Estimates for ideal, clean interfaces

crystal, theory, remark, work of separation [J m-2]
Zn(0001) on Nb2O5(100) (B-type pentoxide structure), ML-estimated r²SCAN+rVV10, this method failed a lab check: a work of adhesion's change between two substrates, 0.55
Fm-3m Rh(111) on P4/nmm PrOI(001), ML-estimated r²SCAN+rVV10, this method failed a lab check: work of separation, 0.62
P21/c MoO2(010) on Fm-3m VN(100), ML-estimated r²SCAN+rVV10, -, 1.34
film of hexagonal tantalum disilicide (0001) on rhombohedral RbTbSe2(10-11), ML-estimated r²SCAN+rVV10, this method failed a lab check: work of separation, 0.79
film of hexagonal indium nitride (10-10) on orthorhombic palladium diselenide (001), ML-estimated r²SCAN+rVV10, -, 0.78
Pa-3 PtAs2(110) on Fm-3m HfO2(110), ML-estimated r²SCAN+rVV10, -, 0.98
film of cubic NiMnSb(100) on tetragonal lanthanum copper oxyselenide (102), ML-estimated r²SCAN+rVV10, this method failed a lab check: work of separation, 1.68
film of chalcopyrite silver gallium telluride (101) on cubic aluminum phosphide (110), ML-estimated r²SCAN+rVV10, -, 0.59
I4/mmm Ba2ZrO4(001) on P21/c As2Se3(010), ML-estimated r²SCAN+rVV10, -, 0.45
film of fcc platinum(111) on tetragonal HfSiS(001), ML-estimated r²SCAN+rVV10, -, 1.89
film of hexagonal molybdenum mononitride (11-20) on hexagonal BaAg5(0001), ML-estimated r²SCAN+rVV10, -, 2.4
Pnma ZrPtGe(001) on R-3m NaYS2(10-11), ML-estimated r²SCAN+rVV10, this method failed a lab check: work of separation, 1.41
C2/c Cu6Sn5(001) on R-3m KLaO2(10-14), ML-estimated r²SCAN+rVV10, this method failed a lab check: work of separation, 0.85
Fm-3m Co2FeGa(100) on Pm-3m PrCd(110), ML-estimated r²SCAN+rVV10, -, 3.02
film of FeB-type zirconium monogermanide (110) on tetragonal Ta3B2(110), ML-estimated r²SCAN+rVV10, -, 3.64
C2/m Nb6C5(110) on Pmmn Cu3Al(021), ML-estimated r²SCAN+rVV10, -, 3.22
I-42m Ag2ZnSnS4(110) on P21/c HfO2(111), ML-estimated r²SCAN+rVV10, -, 0.83
lanthanum(111)/rutile-type silica(100), ML-estimated r²SCAN+rVV10, this method failed a lab check: a work of adhesion's change between two substrates, 0.91
film of cubic lead telluride (110) on orthorhombic La2TiO5(001), ML-estimated r²SCAN+rVV10, -, 0.65
film of zircon-type NbBO4(110) on rhombohedral gallium fluoride (11-20), ML-estimated r²SCAN+rVV10, -, 1.59
film of tetragonal tungsten monoboride (001) on cubic zinc sulfide (100), ML-estimated r²SCAN+rVV10, this method failed a lab check: work of separation, 1
film of hexagonal Sc5Ge3(10-10) on anti-ThCr2Si2-type Gd2BiO2(001), ML-estimated r²SCAN+rVV10, -, 2.33
titanium nitride (001)/rhodium silicide (110), ML-estimated r²SCAN+rVV10, "this method has passed no lab check, and failed one on pairs that react", 1.72
I4/mmm MoSi2(001) on Fm-3m VN(100), ML-estimated r²SCAN+rVV10, -, 1.94